These calculated values have been blurred a little, so none is exact

approximate HSE06 predicts that Nb occupying one Hf site directly beside the O interstitial in monoclinic HfO2 has a defect-pair binding energy for Nb_Hf(+1) + O_i(+1) → Nb_Hf–O_i(+2) of -0.75 eV.
approximate HSE06 predicts that interstitial Na atoms carrying total charge +1 in wurtzite GaN has an activation energy for migration (along [0 0 1]) of 2.65 eV.
approximate HSE06 gives diffusing As interstitials in the 0 charge state in Ge in Fd-3m (diamond-cubic, unpaired electrons: 1) an energy barrier for diffusion (excluding formation) (in all three dimensions) of 0.4 eV.
approximate HSE06 predicts that N occupying one O site next to Si substituting for Hf in HfSiO4 in I41/amd has a binding energy (Fermi level at mid-gap) of 0.56 eV.
approximate HSE06 predicts that Ca at a site normally held by Zr and the La-on-Zr substitution side by side in monoclinic ZrO2 (remark: the host may rearrange around Ca_Zr–La_Zr(0); the host may rearrange around Ca_Zr(0)) has a neutral complex dissociation energy of 1.16 eV.
approximate HSE06 predicts that B occupying one Ga site directly beside the Be_Ga substitutional defect in zinc-blende GaAs has a binding energy (positive if they attract) (Fermi level at mid-gap) of -0.25 eV.
approximate HSE06 gives F substituting for S and Cl occupying one S site side by side in bulk 2H-MoS2 a binding energy when E_F lies at mid-gap of 0.06 eV.
approximate DFT-r2SCAN predicts that vanadium interstitial migration in CaF2 in Fm-3m, #225 (fluorite-type, +2 charge state, unpaired electrons: 3) (remark: r2SCAN's barrier changed by -0.35 eV from the smaller supercell to the larger, so it may not be converged in the cell's size) has a migration barrier for 3D percolation of 2.34 eV.
approximate HSE06 gives substitutional Si on the Y site and Si at a site normally held by Y side by side in cubic Y2O3 (remark: the host may rearrange around Si_Y–Si_Y(0)) a neutral complex dissociation energy of 1.88 eV.
approximate HSE06 gives the Y_Ti-V_O pair in anatase (TiO2) (remark: Y_Ti–v_O(+1) is lower with its parts further apart) a binding energy (positive if they attract) (between neutral defects) of 3.02 eV.
approximate r2SCAN gives vacancy-mediated Cl diffusion in GeO2 in P3121 (α-quartz, on O's site, paired with a vacancy of O, charge +1) a migration energy (along [0 0 1]) of 3.62 eV.
approximate r2SCAN predicts that As_int^+1 in SiO2 (α-quartz, unpaired electrons: 2) (remark: The lowest form's or the saddle's largest moves, in the smaller cell and then in HSE06, add up to over 0.8 Å, so HSE06's value is less sure) has a migration barrier (along [0 0 1]) of 0.79 eV.
approximate HSE06 predicts that a nearest-neighbor pair of Si in place of one In atom and Mg on the In site in bixbyite In2O3 in Ia-3 (remark: the host may rearrange around Mg_In–Si_In(+2); the host may rearrange around Mg_In(+1)) has a charge-conserving binding energy for Mg_In(+1) + Si_In(+1) → Mg_In–Si_In(+2) of 0.8 eV.
approximate HSE06 gives the Zn_Al substitutional defect immediately neighbouring the Ga-on-Al substitution in α-Al2O3 a thermodynamic 0/-1 level above the valence band of 0.97 eV.
approximate r2SCAN gives Ni migration by the vacancy mechanism in TiN in Fm-3m (rock-salt, on Ti's site, paired with a vacancy of Ti) a migration energy (in all three dimensions) of 2.29 eV.
approximate r2SCAN gives the P interstitial, q = -1 in bixbyite Sc2O3 a long-range migration barrier (in all three dimensions) of 0.57 eV.
approximate HSE06 gives La on Hf's site next to a vacancy of O in Hf0.5Zr0.5O2 in hafnia's polar orthorhombic form, with Hf and Zr in alternate (001) planes a +2/+1 level relative to the VBM of -0.06 eV.
approximate HSE06 gives one B atom in place of a host Si atom with interstitial C as its nearest neighbour in 4H-SiC in P63mc a binding energy (positive if they attract) (B_Si(-1) + C_i(0) → B_Si–C_i(-1)) of 1.7 eV.
approximate r2SCAN predicts that diffusing Br interstitials in charge state +1 in ZnS (zinc-blende) has a migration barrier (in all three dimensions) of 0.75 eV.
approximate HSE06 gives the Y_Sn-V_O complex in litharge-type SnO (remark: Y_Sn–v_O(+3) has rearranged away from the named sites; Y_Sn–v_O(+1) has rearranged away from the named sites) a transition level for +3/+1 relative to the VBM of -0.24 eV.
approximate HSE06 predicts that substitutional Be on the Al site and substitutional Ca on the Al site side by side in wurtzite AlN in P63mc has a thermodynamic 0/-1 level above the valence band of 0.84 eV.
approximate r2SCAN predicts that the interstitial O atom in NiSi2 in Fm-3m (fluorite-type) has a migration barrier (in all three dimensions) of 1.11 eV.
approximate r2SCAN gives Cu(i), q = +1 in ZrSiO4 in I41/amd (zircon-type) a rate-limiting migration barrier (along [0 0 1]) of 0.06 eV.
approximate HSE06 predicts that As on Si's site next to interstitial F in SiGe, ordered as zinc blende (the real alloy is random) (remark: As_Si–F_i(+2) can rearrange into a lower defect) has a thermodynamic charge transition level (+2/0) from the valence band of 0.04 eV.